# Values estimated by a neural network for real and hypothetical materials

When Ba6Ti3AlZn3Ga10 [Amm2] is calculated with ML-r2SCAN, the elastic constant (C13) is 26 GPa.
We ran ML-r2SCAN on Mg3ZnCd2O6 [I-4] (at 300 K) and found that its lattice thermal conductivity in 100 nm grains is 6.4 W/(m K).
We ran ML-r2SCAN on SrLaZn [P2_1/c] and found that its plasmonic quality −ε1/ε2 at 633 nm is 0.58.
When C14H19FN2 [P-1] is calculated with ML-r2SCAN+rVV10 shifted to the HSE06 gap, the refractive index at 589 nm is 1.70.
When La2Mn3Cu9Tm7 [P-6] is calculated with ML-r2SCAN, the reflectance (450 nm) is 49.6 %.
We ran ML-r2SCAN on U4IrPd [P4/mcc] and found that its reflectance (550 nm) is 64.2 %.
We ran ML-r2SCAN+rVV10 on amorphous Sn43In29Zn28 oxide (remark: a learned potential made the glass) and found that its mean coordination of the cations is 5.41.
When CaCe2YZn6Ga2 [P2/m] is calculated with ML-r2SCAN, the interband ε2 (1.25 eV) is 30.6.
We ran ML-r2SCAN on Mo2MnFe3 [P63/mmc] and found that its transverse sound speed is 3.42 km/s.
We ran ML-r2SCAN on Ca2USi6IrPt [I4mm] and found that its reflectance (650 nm) is 53.8 %.
We ran ML-r2SCAN+U on KLaV2O6 [P2_1/c] and found that its vibrational free energy (600 K) is -63 meV/atom.
We ran ML-r2SCAN+rVV10 on C30H28Se2O14Zn3 [P-1] and found that its elastic constant (C12) is 14 GPa.